According to ML-DFT (r2SCAN), Sr2TaNb14CuHg2 (F-43m) has a Debye temperature of 261 K.